Surrogate-model predictions

We ran ML-HSE06 on the first-neighbour pair formed by an interstitial Cu atom and substitutional Mo on the Hf site in monoclinic HfO2 and found that its binding energy associated with Mo_Hf(+2) + Cu_i(+1) → Mo_Hf–Cu_i(+3) is -0.11 eV.
When O at an interstitial site adjacent to Zn at a site normally held by Al in α-Al2O3 is calculated with ML-HSE06, the defect-pair binding energy for Zn_Al(0) + O_i(+1) → Zn_Al–O_i(+1) is 0.77 eV.